Compound, Symmetry, System, Method, Ionization potential (IP) [eV]
La3Si2O8Cl, Pnma, "(101) surface, from the bulk band edges", ML-HSE06, 6.89